Machine-learning estimates, not calculations

[estimated r2SCAN+rVV10] Im-3m W(110) on P-62m Pt2Ge(10-11): work of separation = 4.5 J/m²
[estimated r2SCAN+rVV10] Nb3Au (110)/FeAl6 (100) interface: work of separation = 4 J/m²